Learned estimates of DFT results for known or invented materials.

Ca3MnSc3Se8 (R-3m); ML-r2SCAN meta-GGA; real part of the dielectric function at 633 nm 6.3